Compound & Space group & System & Theory & Remark & Result \\
\hline
LaOBr(001) deposited on KZnF3(100) & - & - & ML-r2SCAN+rVV10 & this method failed a lab check & ideal work of separation (W_sep) 0.37 J m⁻² \\
Al1 Lu5 O12 Te1 & C2 & temperature: 300 & ML-r²SCAN & - & direction-averaged phonon thermal conductivity of the isotopically pure crystal at 300 K from the Boltzmann transport equation with r2SCAN 9.4 W m⁻¹ K⁻¹ \\
Ga(010) bonded to Ti2N(101) (anti-rutile type) & - & - & ML-r2SCAN+rVV10 & this method failed a lab check & separation work 2.63 J m⁻² \\
Ba6 N1 Pt1 Sb2 & P21/c & (10-3) surface plane & ML-BEEF-vdW, on RPBE's structures & - & adsorption energy ΔE_ads of HCOO calculated with the BEEF-vdW functional -3.16 eV \\